Estimated by a model fitted to DFT

P63/mcm Zr5Si3(10-10) on Fd-3m LaPt2(100) / estimated r2SCAN+rVV10 / separation work 3.23 J/m2